Estimates, from a fitted model

ML-estimated atomic volume [Å³]:
KYCl3, 29
PrZn1.5Pt0.5, 21
Dy3CuSnSe7, 24
Mg2Zn2OF6, 11.0
CoSb2S6N6F18, 16.9
Br3CsH4MnO2, 19.7
Li2BPb, 15.6
Al0.9Ga0.1F3, 10.9
Ag3As, 17.7
SmHg2Te2PS4, 27
CsBa4(BN2)3, 19.9
Sb2S3O14 (space group Pna21), 13.0
Y10IrGa0.03Al2.97, 27
Li1.95Cs0.05P2PbO7, 12.7
ErNbS4, 21
SbCr0.8Co0.2Se3, 23
K4Fe3F10, 14.5
Sr3MgGeO6, 13.8
C2SeS2As2, 23
PrCd3As3, 25
K3SmSb2S8 (space group C2/c, monoclinic), 28
Sn4SCl6, 27
Cr2CuTe2S2O14, 12.8
RbW2BiO8, 14.5
AlPd2Pb, 17.1
La2Ho3Co12Re3B10, 12.3
CdSbClO2, 18.0
Cs2ZnAgZr5S5N5, 19.2
PtCrNbO5.25S0.75, 12.6
WSe2Cl6, 27
ZnH4PtO2F6, 10.3
Na5BiCClO2, 19.8